Predictions of a model fitted to DFT for known or invented materials (not simulated directly):

We ran ML-r2SCAN meta-GGA on V(O)⁰ in Sr3CaSiO6 [#167] (O-rich conditions) and found that its formation energy E_f is 6.7 eV. When InNi6Bi7O12F12 [#2] is calculated with ML-r2SCAN+U, the hole mass is 6 mₑ. We ran ML-r2SCAN meta-GGA on Sr3MoO6 [P-421m] and found that its shear modulus is 42 GPa. When the (310) surface of HgCd3S4 [#215] is calculated with ML-r2SCAN+rVV10, the surface formation energy is 0.6 J/m2. We ran ML-r2SCAN+rVV10 on C7H10N2O6 [#15] and found that its predicted bandgap is 3.9 eV. When the (001) surface of LaNi8Si5 [I4/mcm] is calculated with ML-r2SCAN meta-GGA, the r²SCAN adsorption energy of F is -2.2 eV. We ran ML-HSE06 hybrid DFT on CaRa2(NH3)2F6 [#147] and found that its predicted bandgap is 7.3 eV. When 45.3TiO2–15.1In2O3–28.9SnO2–10.7Ga2O3 glass (mol%) is calculated with ML-r2SCAN meta-GGA (remark: a learned potential made the glass), the ε_s is 18. We ran ML-r2SCAN meta-GGA on Cu in dilute solid solution in Hf [#223] and found that its solution energy relative to the elemental solute is 0.5 eV. When LiCa9PbCuNi4Si8O32 [#1] is calculated with ML-r2SCAN meta-GGA, the hole mass is 19 mₑ. We ran ML-r2SCAN meta-GGA on 90.7SnO2–9.3Ga2O3 glass (mol%) (remark: a learned potential made the glass) and found that its ε_s is 14. We ran ML-r2SCAN+rVV10 with HSE06 band edges on NiAl(110) on Si-ended La2SiO5(010) (X1 oxyorthosilicate structure) and found that its Schottky barrier to the conduction band is 2.1 eV. When Ti4GaN2 [#63] is calculated with ML-GGA-PBEsol, the predicted bandgap is 0.0 eV. We ran ML-r2SCAN, from the Fermi surface on Zr3Ti2Al15 [#12] and found that its mean plasma frequency is 3.6 eV. When the In0.3125Al0.6875As0.5Sb0.5–In0.125Al0.375Ga0.5As0.1875Sb0.8125 heterointerface, (001) orientation, at the in-plane lattice constant of GaSb is calculated with ML-HSE06 + SOC (remark: this method failed a lab check), the VBO (first layer relative to the second layer) is -0.3 eV. We ran ML-r2SCAN meta-GGA on Al3Pb on amorphous HfO2 (remark: a learned potential made the glass; this method failed a lab check) and found that its Φ_m,eff is 3.5 eV. When the amorphous silica/MgZr interface is calculated with ML-r2SCAN meta-GGA (remark: a learned potential made the glass; this method failed a lab check), the Φ_m,eff is 3.4 eV. We ran ML-r2SCAN+rVV10 on the vanadium diselenide/single-layer MoSSe (S side down) junction and found that its unrelaxed work of adhesion is 0.3 J/m2. When boron in ruthenium at 450 K is calculated with ML-r2SCAN meta-GGA, the grain boundary segregation free energy is -1.7 eV. We ran ML-r2SCAN meta-GGA on SrPt8ClAl8 [#83] and found that its predicted bandgap is 0.0 eV. When tungsten (110) on lanthanum gallate (010) (orthorhombic perovskite type) is calculated with ML-r2SCAN+rVV10 (remark: this method failed a lab check), the separation work is 3.0 J/m2. We ran ML-r2SCAN meta-GGA on NbTe12 [Im-3] (remark: without LO-TO splitting) and found that its highest-frequency Γ mode without LO–TO splitting is 180 cm⁻¹. We ran ML-HSE06 + SOC on the Ga0.8125In0.1875As–Al0.625In0.375As heterointerface, (110) orientation, at the in-plane lattice constant of AlP0.625Sb0.375 (remark: this method failed a lab check) and found that its VBO (first layer relative to the second layer) is 0.2 eV. We ran ML-HSE06 + SOC on the Mg0.875Hg0.125S–GaP0.375As0.625 heterointerface, (001) orientation, at the in-plane lattice constant of In0.375Al0.625As (remark: this method failed a lab check) and found that its CBO (second layer relative to the first layer) is -0.1 eV.